Surrogate-model predictions

[ML-predicted HSE06] 4H-SiC, extra Fe atom between lattice sites in the first coordination shell of substitutional Be on the Si site (remark: shallow levels aren't counted): ε(0/-1) measured down from the conduction band edge = 1.49 eV
[ML-r2SCAN] ZnTe in F-43m, Hf on interstitial sites carrying total charge +1, zinc-blende: migration barrier = 1.66 eV
[ML-predicted HSE06] monoclinic HfO2 in P21/c, 1NN complex of the V_Hf defect with one Mn atom in an interstitial position (remark: shallow levels aren't counted): +1/-1 transition level relative to the CBM (downward) = 3.74 eV
[ML-HSE06] diamond cubic Si, one Si atom in an interstitial position and one Si atom in an interstitial position side by side: binding energy (positive if they attract) (between neutral defects) = 3.64 eV